| Crystal | Space group | Functional | Direction-averaged hole mass [m_0] |
|---|---|---|---|
| TlRbSiS3 | #12 | ML-r2SCAN+rVV10, averaged at 300 K | 1.33 |